Estimates for ideal, clean interfaces

With ML-predicted r²SCAN+rVV10, we obtain for Y2C(0001) on a HfW2(111) substrate a work of separation of 3.25 J/m². With ML-predicted r²SCAN+rVV10, we obtain for AlB2-type YSi2(11-20) on a Pt(100) substrate a work of separation of 4.33 J/m². Calculations on Pm-3m HfRu(111) on Im-3m Ta(100) with ML-predicted r²SCAN+rVV10 yield a work of separation of 4.95 J/m². With ML-predicted r²SCAN+rVV10, we obtain for Cmcm YGe(001) on P-3m1 PtTe2(0001) a work of separation of 0.96 J/m². Calculations on Co2MnSi(110) on a HfGe2(010) substrate with ML-predicted r²SCAN+rVV10 yield a work of separation of 3.34 J/m². With ML-predicted r²SCAN+rVV10, we obtain for PbZrO3(100) on a LaOCl(001) substrate a work of separation of 0.61 J/m². With ML-predicted r²SCAN+rVV10, we obtain for P63/mmc C(0001) on P-6m2 WC(10-10) a work of separation of 0.68 J/m². Calculations on HfB12(100) on a RbI(100) substrate with ML-predicted r²SCAN+rVV10 (remark: this method failed a lab check: work of separation) yield a work of separation of 0.65 J/m².